Estimates, from a fitted model

For each compound: ML-estimated band gap [eV]; ML-estimated formation enthalpy [eV/atom]; ML-estimated thermal conductivity [W/m·K]
Cu2FeSn0.97Si0.03S4 1.44 -0.51 2.97
P0.43Te0.15Bi0.85Se0.57 0.46 -0.20 0.73
Sn2SbS1.81Se0.19I3 1.59 -0.40 0.51
Ca4 O21 S6 V2 (#43) 2.87 -2.2 2.13
Mg1 Nb2 O10 Ti2 3.42 -3.1 2.27
NiGeN2 1.83 -0.08 26.5
SrBi1.97Gd0.03O4 3.05 -1.9 1.39
In1 Li1 Se6 Zr2 (#15) 1.44 -1.3 1.26